According to ML-r2SCAN shifted to the HSE06 gap, TaLi₆RbO₆ in R-3m has a real part of the refractive index for E ∥ c at 589 nm of 1.8. According to ML-r2SCAN+U+rVV10 shifted to the HSE06 gap, VMgCl₄ in P2/m has a real part of the refractive index for E ∥ c at 589 nm of 1.8. According to ML-r2SCAN shifted to the HSE06 gap, TcCs₅O₄At₂ in Amm2 has a real part of the refractive index for E ∥ c at 589 nm of 1.8. According to ML-r2SCAN shifted to the HSE06 gap, Ba2CuF6 in I4/mmm has a real part of the refractive index for E ∥ c at 589 nm of 1.6. According to ML-r2SCAN+rVV10 shifted to the HSE06 gap, Al₂CaTe₄ in R-3m has a real part of the refractive index for E ∥ c at 589 nm of 3.0. At the ML-r2SCAN+U shifted to the HSE06 gap level, RuVF5 in C2/c shows a real part of the refractive index for E ∥ c at 589 nm of 2.1. At the ML-r2SCAN shifted to the HSE06 gap level, FrNaAl₂O₉As₂ in Pnma shows a real part of the refractive index for E ∥ c at 589 nm of 1.7. At the ML-r2SCAN+U shifted to the HSE06 gap level, BaMgF4 in Cmc21 shows a real part of the refractive index for E ∥ c at 589 nm of 1.5. At the ML-r2SCAN shifted to the HSE06 gap with spin–orbit coupling level, Lu₂Dy₄Se₃S₆ in P4₂/mcm shows a real part of the refractive index for E ∥ c at 589 nm of 2.8. According to ML-r2SCAN shifted to the HSE06 gap, Ac₂LiRbO₄ in Cmcm has a real part of the refractive index for E ∥ c at 589 nm of 1.9. According to ML-r2SCAN+U shifted to the HSE06 gap, Mn₂NiAg₂O₆ in R-3 has a real part of the refractive index for E ∥ c at 589 nm of 2.6. According to ML-r2SCAN shifted to the HSE06 gap, MnBaAsF in P4/nmm has a real part of the refractive index for E ∥ c at 589 nm of 2.7. At the ML-r2SCAN+rVV10 shifted to the HSE06 gap level, Sn₃Na₄GeP₄ in P3m1 shows a real part of the refractive index for E ∥ c at 589 nm of 3.3. According to ML-r2SCAN+rVV10 shifted to the HSE06 gap, Mg₂Si₃Te₂H₂₀C₃N₄ in Pbcm has a real part of the refractive index for E ∥ c at 589 nm of 1.9. At the ML-r2SCAN shifted to the HSE06 gap level, Cd₂Zn₅Ca₃O₁₀ in I-42d shows a real part of the refractive index for E ∥ c at 589 nm of 2.0. At the ML-r2SCAN shifted to the HSE06 gap with spin–orbit coupling level, Hg3Sb3Mo2W4S18 in Pmc21 shows a real part of the refractive index for E ∥ c at 589 nm of 3.6. According to ML-r2SCAN+U shifted to the HSE06 gap, VNiCa₆O₈ in P4/mmm has a real part of the refractive index for E ∥ c at 589 nm of 2.0. At the ML-r2SCAN+rVV10 shifted to the HSE06 gap level, MgHfBr6 in P-31m shows a real part of the refractive index for E ∥ c at 589 nm of 2.0. At the ML-r2SCAN shifted to the HSE06 gap level, PaCsNa₂Cl₈ in I-4m2 shows a real part of the refractive index for E ∥ c at 589 nm of 1.8. At the ML-r2SCAN shifted to the HSE06 gap level, KNaY2F8 in Pmmm shows a real part of the refractive index for E ∥ c at 589 nm of 1.5. At the ML-r2SCAN+rVV10 shifted to the HSE06 gap level, HfRb₂SI₄ in P4/mmm shows a real part of the refractive index for E ∥ c at 589 nm of 2.3. According to ML-r2SCAN shifted to the HSE06 gap, MoO₃ in P6₃/mcm has a real part of the refractive index for E ∥ c at 589 nm of 3.0. At the ML-r2SCAN shifted to the HSE06 gap level, NaLi4MgBi3F16 in Imma shows a real part of the refractive index for E ∥ c at 589 nm of 1.6. At the ML-r2SCAN+U shifted to the HSE06 gap level, CoDyO₃ in Pnma shows a real part of the refractive index for E ∥ c at 589 nm of 2.5.